Estimates, from a fitted model

Columns: ML-estimated enthalpy of formation from the elements [eV/atom]; ML-estimated hardness [GPa]; ML-estimated volume per atom V₀ [Å³]
Li2SeO3: -1.77 2.85 11.80
SnCeGeS6: -1.03 2.58 24.5
Pt3Ir: 0.06 0.98 14.75
HgK2Br4: -1.42 0.306 34.9
S3Pd: -0.23 2.65 20.0
Zn0.9Fe0.1S: -0.97 2.38 19.65
SeF4: -1.68 1.07 15.68
Ag2Cd3Ho2Ca3Ge5: -0.60 3.55 22.0